ML estimates for known or invented materials:

1. P (R-3m), dilute Ta solute: ML-r2SCAN+rVV10 heat of solution from its element 0.61 eV
2. ZnAlIO6 (P-31c): ML-r²SCAN static dielectric constant 11.5
3. a-SiO2/(Lu,Ce)Ox/a-HfO2 (Lu:Ce = 75:25 in the interlayer): ML-r²SCAN (remark: a learned potential made the glass; this method failed a lab check; the HfO2 is largely crystalline) threshold shift -0.321 V
4. hexagonal CRe3(0001) surface (P63/mmc, #194): ML-r²SCAN surface energy 2.97 J/m²
5. HfMo2 (P63/mmc), (0001) surface: ML-r²SCAN work function 3.25 eV
6. trigonal Br2Hg(0001) surface (P-3m1, #164): ML-r2SCAN+rVV10 ionization potential 7.22 eV
7. Sr3BeTe4 (P-43m), Sr migration by the interstitial mechanism, charge: 2, path: the easiest: ML-HSE06 on a learned potential's paths migration barrier 0.55 eV
8. orthorhombic S4Y2Zn (Pnma, #62), Cr replacing Zn: ML-r2SCAN with HSE06 band edges (remark: further charges may be stable) transition level above valence band (0/-1) 2.67 eV
9. hexagonal Al2Au3Pd3 (P-62m, #189): ML-r²SCAN shear modulus 43.6 GPa
10. orthorhombic F5Li3Rb2 (Ibam, #72): ML-r²SCAN estimated band gap 7.34 eV
11. BaBiBS4 (P21/m), Ba on B's site, in the growth that favours it most: ML-r2SCAN with HSE06 band edges (remark: further charges may be stable) formation energy with Fermi level in mid gap 2.98 eV
12. Mg5RhBa4 (I4mm): ML-r²SCAN plasma frequency 2.66 eV
13. orthorhombic CaLa3Na4P4(113) surface (Amm2, #38): ML-r²SCAN surface energy 0.50 J/m²
14. trigonal Be3GaN6Sc3 (P3m1, #156): ML-r²SCAN bulk modulus 202 GPa
15. monoclinic As2CaHO8Tl3 (C2/m, #12): ML-r²SCAN hole mass 1.85 m_e
16. orthorhombic C6H8AlKN4 (Cmc21, #36): ML-HSE06 estimated band gap 6.02 eV
17. ZnTe(110)/Pd2B interface: ML-r2SCAN with HSE06 band edges (remark: this method failed a lab check) electron barrier 1.13 eV
18. hexagonal ReTe5Th6(0001) surface (P63/mcm, #193): ML-r²SCAN work function 3.90 eV
19. trigonal Au3BS4 (P3m1, #156): ML-r²SCAN plasma frequency 2.72 eV
20. trigonal Hf2In2MgPt (P-3m1, #164): ML-HSE06 estimated band gap 0.00 eV
21. Ra4Ba2Hf5TiO18 (C2/m): ML-r²SCAN mean electron effective mass 1.01 electron masses
22. monoclinic InIrNa2S4 (P2/c, #13): ML-r2SCAN+rVV10 mean lattice thermal conductivity with one isotope of each element at 300 K by the Boltzmann equation in r2SCAN 3.9 W/(m K)
23. Mn3Zn3Fe8O20 (P213), Zn vacancy, in the growth that favours it most: ML-r2SCAN with HSE06 band edges (remark: further charges may be stable) formation energy with Fermi level in mid gap 1.75 eV
24. triclinic AgBaCoF6 (P1, #1): ML-r2SCAN+U formation energy -2.67 eV per atom
25. triclinic C10H22Zn2Sn (P-1, #2): ML-r2SCAN+rVV10 bulk modulus 10.3 GPa
26. monoclinic Ca3HfN6Zr2 (C2/m, #12), H interstitial: ML-r2SCAN with HSE06 band edges (remark: further charges may be stable) transition level above valence band (+1/0) 1.39 eV
27. monoclinic Ag2Cs2S4Th (C2/m, #12): ML-r²SCAN hole mass 1.27 m_e
28. cerium brannerite (CeO6Ti2), Ce vacancy defect: ML-r2SCAN with HSE06 band edges (remark: further charges may be stable) transition level above valence band (0/-1) 1.31 eV
29. tetragonal Cu2MgS4Si (I-42m, #121): ML-HSE06 electronic permittivity 5.47
30. YSi(111) covered by Zn(0001): ML-r2SCAN+rVV10 (remark: this method failed a lab check) work of separation 1.65 J/m²
31. monoclinic PtS4Sc2 (C2/c, #15): ML-r2SCAN+rVV10 mean electron effective mass 0.63 electron masses
32. GaN(0001)/Ni3B interface: ML-r²SCAN interface energy 1.94 J/m²